# Learned estimates of DFT results for materials that may not exist (not simulated directly)

When melt-quenched amorphous Sc0.34Hf0.32Al0.23Sr0.11O0.642N0.642 is calculated with ML-r2SCAN with HSE06's shift (remark: a learned potential made the glass; this method failed a lab check), the predicted optical band gap (Tauc) is 3.45 eV.
We ran ML-r2SCAN meta-GGA on Mg2CoNi5Sn2Ru (F-43m, no. 216) and found that its Drude plasma frequency is 3.83 eV.
When Ba2In8Si (P4/mmm, no. 123) is calculated with ML-r2SCAN meta-GGA, the Drude plasma frequency is 4.44 eV.
When SnBiInCl6 (P-31c, no. 163) is calculated with ML-HSE06 hybrid DFT, the predicted energy gap is 2.70 eV.
We ran ML-r2SCAN with HSE06's shift on melt-quenched amorphous (Ta2O5)0.638(TeO2)0.276(Nb2O5)0.086 (remark: a learned potential made the glass; this method failed a lab check) and found that its predicted optical band gap (Tauc) is 4.30 eV.
We ran ML-r2SCAN meta-GGA on K2ZrO2(O2) (Pbcn) and found that its r2SCAN-BTE orientationally averaged lattice thermal conductivity at 300 K in the isotopically pure limit is 1.44 W m⁻¹ K⁻¹.
We ran ML-HSE06 with spin–orbit coupling on the junction between Sn and MgSe on In0.49Ga0.51As(001) (remark: this method failed a lab check) and found that its conduction band offset (MgSe relative to Sn) is 0.41 eV.
We ran ML-r2SCAN meta-GGA on Co2P3Si (Fd-3m, no. 227) and found that its modulus of rigidity is 93 GPa.
When MnB2Br6F2 (C2/c) is calculated with ML-HSE06 hybrid DFT, the electronic part of the relative permittivity (εel) is 2.85.
When a film of NaInSe2(10-11) on GaAs(110) is calculated with ML-r2SCAN+rVV10 with HSE06 band edges, the valence band offset (NaInSe2 relative to GaAs) is -1.16 eV.
When the Sr4Zn(023) surface (Cmcm, no. 63) is calculated with ML-r2SCAN meta-GGA, the r²SCAN ΔE_ads(O) is -2.96 eV.
When Zr2Ti6SnIr2 (Imma) is calculated with ML-r2SCAN meta-GGA, the modulus of rigidity is 64 GPa.
When dimanganese boride (I4/mcm, no. 140) is calculated with ML-r2SCAN, quasi-harmonic to first order, the direction-averaged linear expansion coefficient αL(300 K) computed with the r2SCAN functional is 9.4 ×10⁻⁶ K⁻¹.
We ran ML-r2SCAN meta-GGA on the HoIr2P2(10-11) surface (P-3m1, no. 164) and found that its work function Φ is 4.19 eV.
We ran ML-r2SCAN meta-GGA on SrZn2Si3Te2O13 (C2/m, no. 12) and found that its electronic part of the relative permittivity (εel) is 3.38.
When melt-quenched amorphous (HfO2)0.569(SiO2)0.416(In2O3)0.015 is calculated with ML-r2SCAN with HSE06's shift (remark: a learned potential made the glass; this method failed a lab check), the predicted optical band gap (Tauc) is 5.73 eV.
We ran ML-r2SCAN meta-GGA on Mg3HgTe4 (P1) and found that its r2SCAN electronic dielectric constant is 6.16.
We ran ML-r2SCAN with HSE06 band edges on Ga/3C-SiC(110) (remark: this method failed a lab check) and found that its n-type Schottky barrier is 0.74 eV.
When Li4Be3Si3Ag6S14 (P21, no. 4) is calculated with ML-r2SCAN meta-GGA, the static relative permittivity is 9.0.
We ran ML-r2SCAN meta-GGA on the neutral point defect V(In) in Sc3InSe2S4 (P-62m, no. 189) (In-rich) and found that its energy of formation is 3.10 eV.
We ran ML-r2SCAN meta-GGA on Ca2Y2Pd3 (R-3m, no. 166) and found that its incompressibility is 54 GPa.
When the junction between AlAs0.375Sb0.625 and In0.625Al0.375As0.75Sb0.25 on AlSb(001) is calculated with ML-HSE06 with spin–orbit coupling (remark: this method failed a lab check), the conduction band offset (In0.625Al0.375As0.75Sb0.25 relative to AlAs0.375Sb0.625) is -0.61 eV.
When CuAu5Sn (P4/mmm, no. 123) is calculated with ML-HSE06 hybrid DFT, the predicted energy gap is 0.00 eV.
We ran ML-r2SCAN and r2SCAN+rVV10 on Rb2MnCdAu2S4 (Pcca, no. 54) and found that its static relative permittivity is 8.3.